Surrogate-model predictions

Formula, Theory, Remark, Work of separation [J/m²]
Pm3̄m LaPb₃(111) on top of Pnnm Ti₂Se(010), ML-predicted r2SCAN+rVV10, -, 1.91
Pnma CuSbS₂(001) on top of Cmce FeSi₂(110), ML-predicted r2SCAN+rVV10, -, 1.25
P21/c Ba3As14(011) on Fm-3m CaO(100), ML-predicted r2SCAN+rVV10, -, 0.16
Pm3̄m TiRe(111) on top of Pm3̄m LaAlO₃(110), ML-predicted r2SCAN+rVV10, this method failed a lab check: work of separation, 2.19
Pm3̄m K₃OI(110) on top of Fm3̄m GeTe(110), ML-predicted r2SCAN+rVV10, -, 0.34
I4₁/a SrWO₄(112) on top of Cmcm La₃TaO₇(110), ML-predicted r2SCAN+rVV10, -, 1.34
Cmcm ZrSi(001) on top of Pnma BaBr₂(100), ML-predicted r2SCAN+rVV10, this method failed a lab check: work of separation, 0.8
Fd3̄m HfW₂(111) on top of Pm3̄m Fe₄N(100), ML-predicted r2SCAN+rVV10, -, 5.42
P4/nmm Bi₂OS₂(001) on top of Pa3̄ PtP₂(100), ML-predicted r2SCAN+rVV10, -, 1.06
Pm3̄m AuZn(100) on top of Fm3̄m NdSb(100), ML-predicted r2SCAN+rVV10, -, 1.7
Pm3̄m YPt₃(100) on top of P4₂/mnm TaO₂(100), ML-predicted r2SCAN+rVV10, -, 2.02
P4/mmm MnPt(001) on top of P4₂/mnm MgH₂(100), ML-predicted r2SCAN+rVV10, this method failed a lab check: work of separation, 1.64
P2/c InNbO₄(110) on top of Fd3̄m MgSc₂S₄(110), ML-predicted r2SCAN+rVV10, -, 1.42
Fm3̄m Ca(110) on top of Fm3̄m Li₂Te(111), ML-predicted r2SCAN+rVV10, this method failed a lab check: work of separation, 0.61
P21/m HfTe3(001) on P4/nmm BaHfN2(001), ML-predicted r2SCAN+rVV10, this method failed a lab check: work of separation, 0.81
P6̄2m TaN(101̄1) on top of Pm3̄m FeNi₃(110), ML-predicted r2SCAN+rVV10, -, 3.34